| Compound | Symmetry | Case | Functional | Remark | Result |
|---|---|---|---|---|---|
| film of fluorite CaF2(110) on cubic NaBr(100) | - | - | ML-r2SCAN+rVV10 | this method failed a lab check | interface separation energy 0.37 J/m2 |
| Re solute in Pt at 650 K | - | - | ML-r²SCAN | - | intergranular segregation free energy 0.00 eV |
| NbRuS4 | P-1, triclinic | - | ML-r2SCAN+rVV10 | - | predicted band gap E_g 0.00 eV |
| In0.25Ga0.75As0.6875Sb0.3125/Hg0.125Zn0.1875Mg0.6875Se on InP(001) | - | - | ML-HSE06 + spin-orbit coupling | this method failed a lab check | conduction band offset (Hg0.125Zn0.1875Mg0.6875Se relative to In0.25Ga0.75As0.6875Sb0.3125) 0.34 eV |
| Lu2MgTiO6 | P2_1/c, monoclinic | - | ML-r²SCAN | - | shear modulus G 100 GPa |
| Na3Tl(VO4)2 | C2/m, monoclinic | - | ML-HSE06 | - | predicted band gap E_g 4.01 eV |
| La3HgN | Pm-3m, cubic | (210) face | ML-r²SCAN | - | specific surface energy 0.90 J/m2 |
| Pt3Sn(111)/Nb2O5(100) (B-type pentoxide type) stack | - | - | ML-r2SCAN+rVV10 | this method failed a lab check | work of interfacial separation per unit area 0.85 J/m2 |
| Ir5In2P | I4/mcm, tetragonal | - | ML-r²SCAN | - | bare plasma frequency ω_pl 3.14 eV |
| ScAg on AlSb(001) | - | - | ML-r²SCAN | - | γ_int -0.21 J/m2 |
| HfNbS4 homobilayer | - | - | ML-r2SCAN+rVV10 | this method failed a lab check | separation work 0.325 J/m2 |
| I-42d CuAlS2(101) on P4mm PbTiO3(210) | - | - | ML-r2SCAN+rVV10 with HSE06 band edges | - | valence band offset (CuAlS2 relative to PbTiO3) 1.31 eV |
| cubic PdCu3(100)/cubic CaS(100) contact | - | - | ML-r2SCAN+rVV10 with HSE06 band edges | this method failed a lab check | n-type Schottky barrier height 0.95 eV |
| Fm-3m Rb2O(110) on I4/mmm Ba4Sb2O(101) | - | - | ML-r2SCAN+rVV10 | this method failed a lab check | interface separation energy 0.82 J/m2 |
| a-B0.6Y0.4O1.5/Si gate stack | - | - | ML-r2SCAN with hybrid band edges | a learned potential made the glass; this method failed a lab check | conduction band offset (B0.6Y0.4O1.5 relative to Si) 2.41 eV |
| glassy Ta43As27Se30 | - | - | ML-r2SCAN+rVV10 | a learned potential made the glass | E-modulus 75 GPa |